Ca2Ge in Pnma, interstitial Ca by ML-r2SCAN with HSE06 band edges (remark: further charges may be stable) => transition level above valence band (+1/0) 0.69 eV
Ba2Y2O5 in C2/m, K on Ba's site by ML-DD-RSH-CAM (remark: further charges may be stable) => transition level above valence band (+1/0) 1.24 eV
K2AuP in Cmcm, Ba on K's site by ML-r2SCAN+rVV10 with HSE06 band edges (remark: further charges may be stable) => transition level above valence band (+1/0) 1.45 eV
Ga7AlO12 in P-1, hydrogen-on-oxygen substitution (HO) by ML-HSE06 (remark: further charges may be stable) => transition level above valence band (+1/0) 4.20 eV
RhSbS3 in Pnma, Rh on Sb's site by ML-r2SCAN with HSE06 band edges (remark: further charges may be stable) => transition level above valence band (+1/0) 0.19 eV
Na4MoO5 in I4/m, Mn on Na's site by ML-HSE06 (remark: further charges may be stable) => transition level above valence band (+1/0) 3.61 eV
strontium zirconium oxide in R-3c, oxygen vacancy (VO) by ML-DD-RSH-CAM (remark: further charges may be stable) => transition level above valence band (+1/0) 5.33 eV
zincblende boron nitride, hydrogen interstitial (H_i) by ML-HSE06 (remark: further charges may be stable) => transition level above valence band (+1/0) 3.85 eV